the interface between Ga(010) and Ti-terminated Ti5Si3(0001) was studied in ML-r2SCAN+rVV10 (remark: this method failed a lab check), where its work of interfacial separation per unit area equals 2.73 J/m².
Within ML-r2SCAN+rVV10, the interface between Rh(001) and V2C(111) (remark: this method failed a lab check) is found to have a work of interfacial separation per unit area of 4.91 J/m².
Within ML-r2SCAN+rVV10, W(110) on Mo-ended MoB2(0001) (rhombohedral MoB2 structure) (remark: this method failed a lab check) is found to have a work of interfacial separation per unit area of 5.96 J/m².
the interface between Ca(111) and TiO2-terminated BaTiO3(001) was studied in ML-r2SCAN+rVV10 (remark: this method failed a lab check), where its work of interfacial separation per unit area equals 2.51 J/m².
Within ML-r2SCAN+rVV10, Ru(0001) on O-ended PdCoO2(0001) (delafossite structure) (remark: this method failed a lab check) is found to have a work of interfacial separation per unit area of 3.54 J/m².
Within ML-r2SCAN+rVV10, the interface between Ba(110) and LaAlO3(10−14) (remark: this method failed a lab check) is found to have a work of interfacial separation per unit area of 1.02 J/m².
Within ML-r2SCAN+rVV10, the interface between CuPd(110) and TiSi(110) (remark: this method failed a lab check) is found to have a work of interfacial separation per unit area of 3.46 J/m².
Within ML-r2SCAN+rVV10, the interface between Pd(111) and Ta2C(0001) (remark: this method failed a lab check) is found to have a work of interfacial separation per unit area of 5.62 J/m².
Cu(111) on LiTaO3(10−10) (lithium niobate structure) was studied in ML-r2SCAN+rVV10 (remark: this method failed a lab check), where its work of interfacial separation per unit area equals 0.88 J/m².
the interface between TiAl(101) and CoSi(001) was studied in ML-r2SCAN+rVV10 (remark: this method failed a lab check), where its work of interfacial separation per unit area equals 3.69 J/m².
Within ML-r2SCAN+rVV10, the interface between Ru(0001) and NbB(010) (remark: this method failed a lab check) is found to have a work of interfacial separation per unit area of 5.09 J/m².
the interface between Ag(001) and LiTaO3(11−20) was studied in ML-r2SCAN+rVV10 (remark: this method failed a lab check), where its work of interfacial separation per unit area equals 0.73 J/m².